Estimates, from a fitted model

ML-estimated band-gap energy [eV]:
ZnSc2O2.75Se1.25 | 2.6
Na4(OH)3F | 5.7
Ge0.52TePb0.48 | 0.48
K0.63Zn0.37Ge1.5Ga0.5N3 | 3.2
Al0.1Ga0.9P | 2.3
Al6Si5Pb7O26 | 4.2
VCu2N3 | 1.0
Ba3SrBr6O | 5.6
MnGe4P4 | 1.0
CsPb0.92Sn0.08CO3F | 4.1
Ba5Gd8Ca4O21 | 4.9
MoSO | 1.8
CsDy(TeO3)2 | 3.5
Sn0.01SPb0.99 (Fm-3m) | 0.37
Na6PSe5I | 2.5
Cr1.89Sb0.11O3 (No. 166) | 2.8
K2SeI6 | 1.3
Cs3Sb1.57Bi0.43Cl9 | 2.8
ZnTe0.9Br0.1 (F-43m) | 2.3
Tl2Se2Te | 0.9
Ba0.96Sr0.04C2Br2O2 | 4.2
Eu0.1Cd0.9Te | 1.6
Ba3BZrS7 | 2.3
Pb0.9978Ba0.0022O | 2.2